A fitted model's guesses for possibly hypothetical materials (not calculations).

[ML-r²SCAN] Ho3La4Si12 (Cmce): formation energy per atom = -0.7 eV atom⁻¹
[ML-r²SCAN] SrMg3Nb8O24 (R3m): formation energy per atom = -3.0 eV atom⁻¹
[ML-HSE] ZrBe2P2 (I4/mmm): formation energy per atom = -0.6 eV atom⁻¹
[ML-r²SCAN] Ti5NbFe5Ru6W (Cmmm): formation energy per atom = -0.4 eV atom⁻¹